Machine-learning estimates, not calculations

compound & system & functional & hopping barrier for long-range diffusion [eV] \\
\hline
SiC & -1 state of I in interstitial configuration, 3C & ML-estimated HSE06 & 1.46 \\